Task: estimate the ML model of a dielectric-dependent hybrid + spin-orbit coupling result for the β-Al0.25In0.25Ga1.5O3/β-(Al0.75Ga0.25)2O3 heterojunction on β-Al0.25Ga1.75O3(001) (remark: this method failed a lab check).
Answer: electron barrier from the first layer into the second 1.29 eV